{"compound": "InI(010)/BAs(110)", "method": "ML-r2SCAN+rVV10 with HSE06 band edges", "barrier height for electrons going from the substrate to the film [eV]": -0.52}
{"compound": "BaSrTi2O6(110) [perovskite (100)]/Na3As(0001) interface, fit 2", "method": "ML-r2SCAN+rVV10", "shortest interfacial contact distance [Å]": 2.26}